Hf<sub>2</sub>Zr<sub>2</sub>Os<sub>2</sub>PdMgSb<sub>4</sub> [R3m, no. 160] by ML-r2SCAN meta-GGA => predicted bandgap energy 0.89 eV
LaCu<sub>2</sub> [I4/mmm, no. 139] by ML-r²SCAN+rVV10 => predicted bandgap energy 0.00 eV
MgAu<sub>2</sub>In [Cmmm, no. 65] by ML-r2SCAN meta-GGA => predicted bandgap energy 0.00 eV
Fe<sub>6</sub>Ni<sub>5</sub>Cu [Cmmm, no. 65] by ML-r2SCAN meta-GGA => predicted bandgap energy 0.00 eV